Estimated by a model fitted to DFT

ML-r2SCAN+rVV10 gives ScB2(11-20) [P6/mmm] on ThIr5(10-10) [P6/mmm] a work of separation of 5.41 J/m².
ML-r2SCAN+rVV10 predicts that Ir4Si5(001) [P2_1/m] on CdAs2(100) [I4_122] (remark: this method failed a lab check: work of separation) has a work of separation of 1.55 J/m².
ML-r2SCAN+rVV10 predicts that TiN(001) on a N-ended MoN(11−20) substrate (remark: this method has passed no lab check, and failed one on pairs that react) has a work of separation of 1.65 J/m².
ML-r2SCAN+rVV10 predicts that Pr(0001) [P6_3/mmc] on Si(111) [Fd-3m] (remark: this method failed a lab check: work of separation) has a work of separation of 3.23 J/m².
ML-r2SCAN+rVV10 gives AlAsO4(0001) [P3_121] on Na2Te(111) [Fm-3m] a work of separation of 1.09 J/m².
ML-r2SCAN+rVV10 predicts that V3Si(111) [Pm-3n] on TaNi2(110) [I4/mmm] has a work of separation of 4.29 J/m².
ML-r2SCAN+rVV10 gives Rh2P(100) [Fm-3m] on YRh2(111) [Fd-3m] a work of separation of 4.21 J/m².
ML-r2SCAN+rVV10 gives I41/amd ThCl4(100) on P-3m1 Ge2Sb2Te5(0001) a work of separation of 0.17 J/m².
ML-r2SCAN+rVV10 gives I4/mcm Cr5B3(112) on Pm-3m MgPd(100) a work of separation of 3.65 J/m².
ML-r2SCAN+rVV10 predicts that R32 Ni3S2(21-31) on C2/m Hf2Te(001) has a work of separation of 1.22 J/m².
ML-r2SCAN+rVV10 predicts that PtSn2(110) [Fm-3m] on Ta2Ni(211) [I4/mcm] has a work of separation of 2.97 J/m².
ML-r2SCAN+rVV10 gives TaAs(103) [I4_1md] on PbTiO3(110) [Pm-3m] (remark: this method failed a lab check: work of separation) a work of separation of 0.98 J/m².
ML-r2SCAN+rVV10 gives Sb(0001) [R-3m] on CoPt(100) [P4/mmm] a work of separation of 2.22 J/m².
ML-r2SCAN+rVV10 gives Pm(0001) [P6_3/mmc] on InSe(0001) [P-6m2] (remark: this method failed a lab check: work of separation) a work of separation of 1.88 J/m².
ML-r2SCAN+rVV10 predicts that TmMg(110) [Pm-3m] on V6Si5(011) [Ibam] has a work of separation of 2.83 J/m².
ML-r2SCAN+rVV10 predicts that CoPt(101) [P4/mmm] on Nb(110) [Im-3m] has a work of separation of 4.9 J/m².
ML-r2SCAN+rVV10 predicts that InGaN2(010) [Pmc2_1] [wurtzite (10-10)] on SnO(001) [P4/nmm] has a work of separation of 0.98 J/m².
ML-r2SCAN+rVV10 predicts that TiTe2(0001) [P-3m1] on Rb2S(111) [Fm-3m] (remark: this method failed a lab check: work of separation) has a work of separation of 0.26 J/m².
ML-r2SCAN+rVV10 gives TbN(100) [Fm-3m] on LiNbO2(0001) [P6_3/mmc] a work of separation of 1.04 J/m².
ML-r2SCAN+rVV10 gives PdCoO2(0001) [R-3m] on Hf3Ge2(110) [P4/mbm] a work of separation of 5.4 J/m².
ML-r2SCAN+rVV10 gives RuAl(110) on a SrSnO3(001) substrate (remark: this method failed a lab check: a work of adhesion's change between two substrates) a work of separation of 2.36 J/m².
ML-r2SCAN+rVV10 predicts that HfW2(110) [Fd-3m] on TiO2(101) [I4_1/amd] (remark: this method failed a lab check: work of separation) has a work of separation of 2.37 J/m².
ML-r2SCAN+rVV10 gives Sc4C3(110) [I-43d] on BaZrO3(110) [Pm-3m] a work of separation of 1.91 J/m².
ML-r2SCAN+rVV10 predicts that Ag2BaS2(0001) [P-3m1] on Pr2O3(0001) [P-3m1] has a work of separation of 0.79 J/m².